Rough figures, taken from calculations and perturbed at random

beta-gallium oxide, complex of N incorporated on the O sublattice and Ti incorporated on the Ga sublattice
functional: approximate HSE06
(+/0) defect level above the top of the valence band: 1.94 eV

HfO2 (space group Pca21), F on O's site next to Si on Hf's site
functional: approximate HSE06
(+/-) defect level above the top of the valence band: 5.25 eV